crystal  space group  system  functional  remark  result
Cs2Rb2PdPb2Cl2  Cmcm, #63  -  ML-r2SCAN+rVV10  -  energy of formation -1.15 eV per atom
La4GaN2  Cmcm, #63  (010) face  ML-DFT-r2SCAN  -  work function 2.51 eV
La2CuRuO6  P21/c, #14  (11-1) face, from the bulk band edges  ML-DFT-r2SCAN  -  ionization potential 4.18 eV
GaN–amorphous Ga0.9Hf0.1O1.33N0.15 interface  -  -  ML-r2SCAN with hybrid band edges  a learned potential made the glass; this method failed a lab check  electron barrier 0.47 eV
melt-quenched amorphous (Sc2O3)0.411(SiO2)0.45(Y2O3)0.14  -  -  ML-DFT-r2SCAN  a learned potential made the glass  formation energy -3.46 eV/atom
Li3PO4(010) (lithiophosphate structure)–Sb(0001) interface  -  -  ML-r2SCAN+rVV10  this method failed a lab check  work of separation 0.24 J/m²
orthorhombic TaIrTe4(001)/tetragonal TaNi2(110)  -  -  ML-r2SCAN+rVV10  this method failed a lab check  work of separation 1.38 J/m²
Ba5Sr3Ca2Al4In6Se25  C2/c  at 300 K  ML-DFT-r2SCAN  -  isotopically pure lattice thermal conductivity 0.47 W/(m K)
ThNI  P4/nmm, #129  substitutional manganese on the thorium site  ML-r2SCAN+rVV10 with HSE06 band edges  further charges may be stable  transition level above valence band (+1/0) 0.36 eV
ML WS2–amorphous Hf0.8Y0.2O1.63N0.18 interface  -  -  ML-r2SCAN with hybrid band edges  a learned potential made the glass; this method failed a lab check  electron barrier 2.20 eV
Se impurity in Al at T = 400 K  -  -  ML-DFT-r2SCAN  -  free energy of segregation to grain boundaries -0.94 eV
SMg2  Fd-3m, #227  -  ML-DFT-r2SCAN  -  resistivity at 300 K 21.3 μΩ cm
NaSrSiSbO6  F-43m, #216  (211) face  ML-DFT-r2SCAN  -  surface energy 1.27 J/m²
FrPbF5  Imma  -  ML-DFT-r2SCAN  -  energy of formation -2.42 eV per atom
a-Al₁₉.₉B₁₀Ge₄.₆Ti₃.₈O₆₁.₇  -  -  ML-r2SCAN+rVV10  a learned potential made the glass  Young's modulus 107 GPa
Sr3Re on an amorphous Al2O3 substrate  -  -  ML-DFT-r2SCAN  a learned potential made the glass  unrelaxed work of separation 2.44 J/m²
bilayer of GeH  -  -  ML-r2SCAN+rVV10  this method failed a lab check  work of separation 0.219 J/m²
ML GeS on a TaN(110) electrode  -  -  ML-r2SCAN+rVV10 with HSE06 band edges  this method failed a lab check  electron barrier 1.22 eV
TlBaNbS4  Pnma, #62  -  ML-DFT-HSE06  -  estimated band gap 2.78 eV
RbCdP  P63/mmc  -  ML-DFT-r2SCAN  -  electronic permittivity by r2SCAN 8.02
melt-quenched amorphous (ZrO2)0.675(Al2O3)0.291(Ta2O5)0.033  -  -  ML-r2SCAN with HSE06's shift  a learned potential made the glass; this method failed a lab check  estimated Tauc gap 5.22 eV
P63/mmc La(0001) on R32 Ga7Te10(01-12)  -  -  ML-r2SCAN+rVV10 with HSE06 band edges  this method failed a lab check  electron barrier 0.63 eV
interface between ReO3 and 6H-SiC(0001)  -  -  ML-r2SCAN with HSE06 band edges  this method failed a lab check  electron barrier 0.97 eV
CaSn0.5Ge0.5O3/PbSnO3 heterostructure, strained to CaSnO3 (001)  -  -  an ML model of a dielectric-dependent hybrid + SOC  this method failed a lab check  electron barrier from the first layer into the second -0.11 eV